These calculated values have been blurred a little, so none is exact

| Formula | Symmetry | System | Functional | Remark | Result |
|---|---|---|---|---|---|
| quartz (SiO2) | P3221 | germanium in place of one silicon atom paired with germanium in place of one silicon atom | approximate HSE06 | Ge_Si–Ge_Si(-2) has rearranged away from the named sites; some electrons of Ge_Si–Ge_Si(-2) may be the host's own; the host may rearrange around Ge_Si–Ge_Si(-2) | binding energy when E_F lies at the conduction band's bottom 0.31 eV |
| polar orthorhombic HfO2 | - | C in place of one O atom next to Mg replacing a Hf atom | approximate HSE06 | the host may rearrange around C_O(+6); C_O(+6) may not be converged | pair binding energy (C_O(+6) + Mg_Hf(-2) → C_O–Mg_Hf(+4)) 2.88 eV |